formula, symmetry, system, method, remark, result
RbPtO2, Cmcm, (110) surface, ML-r2SCAN meta-GGA, -, surface energy γ 0.24 J m-2
Ca3RuO5, "P4/mbm, no. 127", -, ML-HSE06 hybrid DFT, -, estimated band gap 1.12 eV
Rh2PdIn, Fm-3m, (331) surface, ML-r2SCAN meta-GGA, -, work function φ 4.63 eV
amorphous Cu39Hf37Ta24 oxide, -, -, ML-r2SCAN+rVV10, a learned potential made the glass, density ρ 8.10 g/cc
Rb5OsO6, "C2/m, no. 12", -, ML-r2SCAN meta-GGA, -, estimated band gap 0.12 eV
Hf, "P63/mmc, no. 194", dilute Ge dopant, ML-r2SCAN meta-GGA, -, solution energy relative to the elemental solute -0.63 eV
largely disordered BaIr on amorphous Al2O3, -, -, ML-r2SCAN meta-GGA, a learned potential made the glass; this method failed a lab check, effective work function 3.17 eV
"In0.1875Al0.0625Ga0.75As/In0.5625Al0.4375As0.6875P0.3125 heterojunction, pseudomorphic on GaAs(001)", -, -, ML-HSE06+SOC, this method failed a lab check, E_v(In0.1875Al0.0625Ga0.75As) - E_v(In0.5625Al0.4375As0.6875P0.3125) 0.26 eV
Ca4Al2Sb2Se3, "P63/mmc, no. 194", -, ML-HSE06 hybrid DFT, -, electronic contribution to the dielectric constant 7.30
monolayer ZrSe3 on Ru(11-20), -, -, ML-r2SCAN+rVV10 with HSE06 band edges, this method failed a lab check, Schottky barrier to the conduction band 0.18 eV
"InN(10-10)/WSe2(0001) junction, coincidence cell 2", -, -, ML-r2SCAN+rVV10, this method failed a lab check, work of separation 0.45 J m-2
Ca2MgS3, "P-3m1, no. 164", "antisite sulfur on the magnesium sublattice (S_Mg), in the growth that favours it most", ML-r2SCAN+rVV10 with HSE06 band edges, further charges may be stable, formation energy ΔE_f with the Fermi level at the center of the bandgap 1.91 eV
AlGaN2(000-1) with an IrSn2 overlayer, -, -, ML-r2SCAN with HSE06 band edges, this method failed a lab check, Schottky barrier to the conduction band 2.60 eV
Nb2Zn12Si29Pt12, "P-4m2, no. 115", -, ML-r2SCAN meta-GGA, -, compression modulus 141 GPa
CsScSe2, R3m, -, ML-r2SCAN+rVV10, without LO-TO splitting, highest Γ-point phonon frequency 260 1/cm
amorphous Sb19Te76Se5, -, -, ML-r2SCAN meta-GGA, a learned potential made the glass, ε_s 41.8